Learned estimates of DFT results for known or invented materials:

BiIn₃S₄ [Cc, monoclinic], interstitial H / ML-HSE (remark: further charges may be stable) / charge-state transition level (+/0) referenced to the VBM: 1.19 eV